Machine-learning estimates for materials that may not exist (not simulated directly):

| Compound | Symmetry | Functional | Result |
|---|---|---|---|
| single-layer phosphorene/Re(10-10) interface | - | ML-r²SCAN+rVV10 | unrelaxed interfacial cleavage energy 4.82 J/m2 |
| TlInGeCl6 | P312 | ML-r²SCAN+rVV10 | valence-band hole effective mass 2.70 m_e |
| Hf4SeS | P4mm | ML-r²SCAN, quasi-harmonic to first order | mean linear thermal expansion coefficient at 300 K from r2SCAN 9.1 ppm/K |
| intermetallic LaNi<sub>2</sub>Zn | R-3m | ML-r2SCAN | B<sub>0</sub> 91 GPa |